Rough figures, taken from calculations and perturbed at random

approximate HSE06 run on HfO4Zr (space group No. 7), substitutional yttrium impurity at the zirconium site neighboring a substitutional carbon impurity at the oxygen site, chemically ordered alloy finished: complex binding energy (C_O[3+] + Y_Zr[1-] ⇌ (C_O–Y_Zr)[2+], positive means attraction) = 0.69 eV
approximate HSE06 run on alpha-quartz O2Si, substitutional sulfur impurity at the oxygen site neighboring a substitutional aluminum impurity at the silicon site (remark: Al_Si–S_O(+3) may not be converged) finished: (3+/2+) charge transition level above the VBM = 0.27 eV
approximate HSE06 run on ferroelectric orthorhombic HfO2, substitutional zirconium impurity at the hafnium site neighboring a substitutional lanthanum impurity at the hafnium site (remark: the host may rearrange around La_Hf–Zr_Hf(+2); the host may rearrange around La_Hf(+2)) finished: complex binding energy (La_Hf[2+] + Zr_Hf[0] ⇌ (La_Hf–Zr_Hf)[2+], positive means attraction) = -0.31 eV
approximate HSE06 run on monoclinic O2Zr (space group No. 14), substitutional nitrogen impurity at the oxygen site neighboring a substitutional chlorine impurity at the oxygen site (remark: the host may rearrange around Cl_O–N_O(+2)) finished: (3+/2+) charge transition level above the VBM = 1.55 eV
approximate HSE06 run on diamond cubic Si (space group No. 227), oxygen at an interstitial site neighboring a substitutional tin atom finished: complex binding energy (neutral defects, positive means attraction) = 0.22 eV
approximate r2SCAN run on GeO2 (space group P3121), Pd migration by the interstitial mechanism, α-quartz, charge +2 finished: [0 0 1] migration barrier = 1.05 eV
approximate HSE06 run on wurtzite AlN (space group P63mc), Be on Al's site next to a vacancy of N finished: complex binding energy (Be_Al[1-] + Va_N[1+] ⇌ (Be_Al–Va_N)[0], positive means attraction) = 1.41 eV
approximate HSE06 run on sapphire (Al2O3), vacant oxygen site neighboring a substitutional fluorine impurity at the oxygen site finished: (3+/2+) charge transition level above the VBM = 2.96 eV